Estimates for ideal, clean interfaces

1. Pnma IrGe(001) on Fd-3m Ge(100): ML-r2SCAN+rVV10 (remark: this method failed a lab check: work of separation) work of separation per unit area 2.16 J m-2
2. Pm-3m KMnF3(111) on P-3m1 MgBr2(0001): ML-r2SCAN+rVV10 work of separation per unit area 0.19 J m-2
3. film of WN(10-10) on KSmS2(10-14): ML-r2SCAN+rVV10 (remark: this method failed a lab check: work of separation) work of separation per unit area 0.59 J m-2
4. film of Ti5Al2C3(0001) on YIr2(110): ML-r2SCAN+rVV10 work of separation per unit area 4.81 J m-2
5. film of NiSi2(111) on Pd2Si(0001): ML-r2SCAN+rVV10 work of separation per unit area 3.07 J m-2
6. film of CrB4(101) on CaTiO3(010): ML-r2SCAN+rVV10 (remark: this method failed a lab check: work of separation) work of separation per unit area 1.69 J m-2
7. RuAl(110) on YF3(010) (β-YF3 structure): ML-r2SCAN+rVV10 (remark: this method failed a lab check: a work of adhesion's change between two substrates) interface separation energy 0.42 J m-2
8. film of NbIr3(111) on Pt3Si(11-1): ML-r2SCAN+rVV10 work of separation per unit area 4.89 J m-2
9. film of BaAu2P4(011) on HgF2(111): ML-r2SCAN+rVV10 work of separation per unit area 1.87 J m-2
10. P6/mmm NbB2(0001) on I4/mcm Mo5Si3(101): ML-r2SCAN+rVV10 work of separation per unit area 4.88 J m-2
11. Al2SiO5(001) (andalusite type)/Fe(110) interface: ML-r2SCAN+rVV10 (remark: this method failed a lab check: a work of adhesion's change between two substrates) interface separation energy 1.02 J m-2
12. film of body-centered cubic W(110) on CuInTe2(110): ML-r2SCAN+rVV10 (remark: this method failed a lab check: work of separation) work of separation per unit area 2.07 J m-2
13. film of Re(0001) on FeB(110): ML-r2SCAN+rVV10 work of separation per unit area 4.64 J m-2
14. Cu(111) on B-ended ScB2(11−21) (aluminium diboride structure): ML-r2SCAN+rVV10 (remark: this method has passed no lab check, and failed one on pairs that react) interface separation energy 3.68 J m-2
15. film of TaN(11-20) [P-6m2] on ZrH2(101): ML-r2SCAN+rVV10 work of separation per unit area 3.27 J m-2
16. film of Pt3Te4(0001) on ScTe(10-13): ML-r2SCAN+rVV10 work of separation per unit area 1.38 J m-2